Estimates for ideal, clean interfaces

With estimated r2SCAN+rVV10, we obtain for SrS2(001) with a Mo2N(001) overlayer (remark: this method failed a lab check: work of separation) a separation work of 3.04 J m⁻².
With estimated r2SCAN+rVV10, we obtain for I4/mcm CuAl2(101) on Pnnm InS(010) (remark: this method failed a lab check: work of separation) a separation work of 1.49 J m⁻².
Calculations on YbPd(110) with a WC(10-10) overlayer with estimated r2SCAN+rVV10 yield a separation work of 2.99 J m⁻².
Calculations on Au(111) on PbWO4(101) (scheelite structure) with estimated r2SCAN+rVV10 (remark: this method failed a lab check: a work of adhesion's change between two substrates) yield an ideal work of separation (W_sep) of 0.56 J m⁻².
With estimated r2SCAN+rVV10, we obtain for TaSb2(001) with a Cd(0001) overlayer a separation work of 1.74 J m⁻².
Calculations on Ag5SbS4(010) with a Mo3B2(110) overlayer with estimated r2SCAN+rVV10 (remark: this method failed a lab check: work of separation) yield a separation work of 3.17 J m⁻².
Calculations on Sr3As4(110) with a Pt2Si3(10-10) overlayer with estimated r2SCAN+rVV10 (remark: this method failed a lab check: work of separation) yield a separation work of 1.19 J m⁻².
With estimated r2SCAN+rVV10, we obtain for C2/m NbAs2(20-1) on Pm-3m CuAu3(100) a separation work of 2.27 J m⁻².
With estimated r2SCAN+rVV10, we obtain for Pd(100) with a HgIn(10-14) overlayer a separation work of 3.13 J m⁻².
Calculations on P63/mmc Re(10-10) on P4/mcc NbTe4(111) with estimated r2SCAN+rVV10 yield a separation work of 2.8 J m⁻².
Calculations on Ba2Bi2O5(10-1) with a SiO2(100) [P43212] overlayer with estimated r2SCAN+rVV10 yield a separation work of 1.77 J m⁻².
With estimated r2SCAN+rVV10, we obtain for SrZn2P2(10-11) with a CaZn2As2(10-11) overlayer a separation work of 1.22 J m⁻².